Crystal & Method & Remark & Formation energy [eV/atom] \\
\hline
amorphous La55Ti27As18 oxide & ML-DFT-r2SCAN & a learned potential made the glass & -3.21 \\
melt-quenched amorphous Si-Y-O-N (cation ratio Si:Y = 71:29, N/(N+O) = 0.39) & ML-DFT-r2SCAN & a learned potential made the glass & -2.39 \\
melt-quenched amorphous SiTaYAlO$_x$ (Si:Ta:Y:Al = 52:21:18:9) & ML-DFT-r2SCAN & a learned potential made the glass & -3.09 \\
amorphous Ge49Si6S45 & ML-r2SCAN+D3 & a learned potential made the glass & -0.17 \\
melt-quenched amorphous GeTe (atomic ratio Ge:Te = 25:75) & ML-r2SCAN+D3 & a learned potential made the glass & 0.08 \\
melt-quenched amorphous Si–Se–S (20 at.% Si, 68 at.% Se and 12 at.% S) & ML-r2SCAN+D3 & a learned potential made the glass & -0.24 \\
amorphous Si58Y38Al4 oxynitride with 23% N & ML-DFT-r2SCAN & a learned potential made the glass & -2.80 \\
melt-quenched amorphous Ge–Si–As–S (11 at.% Ge, 9 at.% Si, 14 at.% As and 66 at.% S) & ML-r2SCAN+D3 & a learned potential made the glass & -0.26 \\